ML estimates for materials that may not exist.

Crystal  Theory  Remark  Result
In0.4375Al0.5625As0.375Sb0.625/GaAs1−xPx (x = 0.3125) heterojunction (substrate: InAs(001))  ML-HSE06+SOC  this method failed a lab check  valence band step from GaAs0.6875P0.3125 to In0.4375Al0.5625As0.375Sb0.625 -0.05 eV
Si0.875Ge0.03125Sn0.09375/In0.375Ga0.625P on GaAs(001)  ML-HSE06+SOC  this method failed a lab check  valence band step from In0.375Ga0.625P to Si0.875Ge0.03125Sn0.09375 0.44 eV
AlAs1−xSbx (x = 0.25)/GaAs1−xSbx (x = 0.25) heterojunction (substrate: InP(110))  ML-HSE06+SOC  this method failed a lab check  valence band step from GaAs0.75Sb0.25 to AlAs0.75Sb0.25 -0.50 eV
AlAs/In0.375Al0.5625Ga0.0625As heterojunction (substrate: GaAs(001))  ML-HSE06+SOC  this method failed a lab check  valence band step from In0.375Al0.5625Ga0.0625As to AlAs -0.40 eV
InxAl1−xAs (x = 0.75)/In0.6875Al0.25Ga0.0625As heterojunction (substrate: GaSb(001))  ML-HSE06+SOC  this method failed a lab check  valence band step from In0.6875Al0.25Ga0.0625As to In0.75Al0.25As -0.02 eV
In0.25Al0.4375Ga0.3125N/InxAl1−xN (x = 0.1875) heterojunction (substrate: In0.375Ga0.625N(0001))  ML-HSE06+SOC  this method failed a lab check  valence band step from In0.1875Al0.8125N to In0.25Al0.4375Ga0.3125N 0.18 eV
ZnTe/CdSe1−xTex (x = 0.8125) heterojunction (substrate: InSb(110))  ML-HSE06+SOC  this method failed a lab check  valence band step from CdSe0.1875Te0.8125 to ZnTe 0.22 eV
InAs1−xPx (x = 0.3125)/Al0.6875Ga0.3125As0.5Sb0.5 heterojunction (substrate: AlAs0.25Sb0.75(001))  ML-HSE06+SOC  this method failed a lab check  valence band step from Al0.6875Ga0.3125As0.5Sb0.5 to InAs0.6875P0.3125 -0.23 eV
ZnS1−xTex (x = 0.5625)/In0.8125Al0.1875As0.25P0.75 heterojunction (substrate: GaAs(001))  ML-HSE06+SOC  this method failed a lab check  valence band step from In0.8125Al0.1875As0.25P0.75 to ZnS0.4375Te0.5625 0.05 eV
Zn0.9375Mg0.0625Te/MgSe0.3125Te0.6875 on CdTe(001)  ML-HSE06+SOC  this method failed a lab check  valence band step from MgSe0.3125Te0.6875 to Zn0.9375Mg0.0625Te 0.85 eV
Al0.625Ga0.375As0.125Sb0.875/In0.625Al0.25Ga0.125P heterojunction (substrate: AlP(001))  ML-HSE06+SOC  this method failed a lab check  valence band step from In0.625Al0.25Ga0.125P to Al0.625Ga0.375As0.125Sb0.875 1.38 eV
In0.5Al0.5As0.1875P0.8125/InP heterojunction (substrate: In0.5Ga0.5P(001))  ML-HSE06+SOC  this method failed a lab check  valence band step from InP to In0.5Al0.5As0.1875P0.8125 -0.30 eV
In0.3125Ga0.6875As0.9375P0.0625/AlxGa1−xSb (x = 0.6875) heterojunction (substrate: AlAs(001))  ML-HSE06+SOC  this method failed a lab check  valence band step from Al0.6875Ga0.3125Sb to In0.3125Ga0.6875As0.9375P0.0625 -0.75 eV
Hg0.375Zn0.625S0.3125Se0.6875/Al0.25Ga0.75As0.375P0.625 heterojunction (substrate: Ge(110))  ML-HSE06+SOC  this method failed a lab check  valence band step from Al0.25Ga0.75As0.375P0.625 to Hg0.375Zn0.625S0.3125Se0.6875 -0.30 eV
Si1−xGex (x = 0.3125)/Si1−xGex (x = 0.6875) heterojunction (substrate: Ge(001))  ML-HSE06+SOC  this method failed a lab check  valence band step from Si0.3125Ge0.6875 to Si0.6875Ge0.3125 -0.19 eV
In0.8125Al0.1875As0.75Sb0.25/In0.3125Ga0.6875As0.25Sb0.75 heterojunction (substrate: InAs(001))  ML-HSE06+SOC  this method failed a lab check  valence band step from In0.3125Ga0.6875As0.25Sb0.75 to In0.8125Al0.1875As0.75Sb0.25 -0.38 eV